Machine-learning estimates, not calculations

According to ML-predicted HSE06, a nearest-neighbor pair of Mg on the Si site and Cd at a Si site in α-quartz SiO2 (remark: shallow levels aren't counted) has a transition level below conduction band (-2/-4) of 2.99 eV.

According to ML-predicted HSE06, the C_O-K_i complex in monoclinic HfO2 (remark: shallow levels aren't counted) has a transition level below conduction band (+5/+4) of 3.1 eV.

According to ML-predicted HSE06, a complex of a C_N substitution and a Nb_Ga substitution in wurtzite GaN (space group P63mc) has a binding energy (positive if they attract) (Fermi level at mid-gap) of 1.5 eV.

According to ML-predicted HSE06, the F_O-Ni_i pair in anatase TiO2 (space group I41/amd) (remark: shallow levels aren't counted) has a location of ε(+3/+2) above the valence band edge of 2.27 eV.

At the ML-estimated HSE06 level, the Nb-on-Zn substitution directly beside the S vacancy in zinc-blende ZnS (space group F-43m) shows a binding energy (attraction positive) for Nb_Zn(+1) + v_S(+2) → Nb_Zn–v_S(+3) of -0.85 eV.

At the surrogate HSE06 level, Fe on Zr's site next to Sb on Hf's site in HfZrO4 (space group Pc) (an ordered alloy) (remark: shallow levels aren't counted) shows a thermodynamic charge transition level (-1/-3) from the valence band of 4.19 eV.

At the ML-predicted HSE06 level, Te on Ge's site next to interstitial O in diamond-cubic Ge (space group Fd-3m) shows a Fermi-level-dependent binding energy at the conduction band's bottom of 0.11 eV.

According to ML-predicted HSE06, Si substituting for N beside La substituting for Si in β-Si3N4 has a binding energy (positive if they attract) (La_Si(-1) + Si_N(-1) → La_Si–Si_N(-2)) of -0.54 eV.

According to estimated HSE06, Ti at a site normally held by Hf paired with In occupying one Si site at nearest-neighbour distance in hafnon, HfSiO4 has a binding energy of the complex formed via In_Si(-1) + Ti_Hf(-2) → In_Si–Ti_Hf(-3) of -0.44 eV.

At the estimated r2SCAN level, Nb on interstitial sites with charge +2 in WSe2 (bulk 2H) shows a migration enthalpy of 1.75 eV.

According to surrogate r2SCAN, Si-site H with an adjacent Si vacancy in charge state +1 in 4H-SiC has a migration energy of 3.89 eV.

At the surrogate HSE06 level, selenium in place of one arsenic atom paired with a chlorine atom at an interstitial site in zinc-blende GaAs (space group F-43m) shows a binding energy (positive if they attract) (Se_As(+1) + Cl_i(-1) → Se_As–Cl_i(0)) of 0.6 eV.

At the ML-predicted HSE06 level, Y substituting for Zr as a nearest neighbour of an interstitial Mn atom in monoclinic ZrO2 (space group P21/c) shows a binding energy (positive if they attract) (Fermi level at mid-gap) of 0.62 eV.

At the ML-HSE06 level, the Pd_Si-Zn_Si pair in diamond cubic Si (remark: shallow levels aren't counted) shows a 0/-1 level, VBM-referenced of 0.93 eV.

At the ML-predicted r2SCAN level, the W interstitial [0] in YOF (rhombohedral) shows a migration barrier of 1.69 eV.

According to ML-predicted HSE06, Hf at a B site paired with substitutional Sr on the B sublattice in bulk hexagonal BN (remark: shallow levels aren't counted) has a CBM-referenced depth of ε(+1/0) of 3.87 eV.

According to estimated HSE06, a La_Be substitution beside Ge substituting for Be in alpha-BeO has a binding energy for all-neutral constituents of 1.23 eV.

At the ML-HSE06 level, Hf substituting for Ga next to Zn replacing a Ga atom in zinc-blende GaSb (space group F-43m) shows a pair binding energy for a Fermi level at the conduction band's bottom of 0.25 eV.

According to ML-estimated r2SCAN, S in interstitial configuration in the +1 charge state in diamond has a migration barrier of 2.52 eV.

At the surrogate HSE06 level, F on O's site next to Si on O's site in litharge-type SnO shows a defect-pair binding energy for F_O(+1) + Si_O(0) → F_O–Si_O(+1) of 0.26 eV.

At the ML-predicted HSE06 level, the -1 state of B(i) in Y3Al5O12 (space group Ia-3d) (garnet) shows a diffusion barrier of 1.35 eV.

At the ML-estimated HSE06 level, Li on Al's site next to S on O's site in α-Al2O3 shows a binding energy at E_F = the conduction band's bottom of 0.38 eV.

At the ML-estimated HSE06 level, C on O's site next to Sn on Zn's site in wurtzite ZnO (space group P63mc) shows a fixed-charge binding energy for C_O(-1) + Sn_Zn(+1) → C_O–Sn_Zn(0) of 1.96 eV.

At the ML-predicted HSE06 level, Na_int with charge +1 in rock-salt MgO shows a migration barrier of 1.1 eV.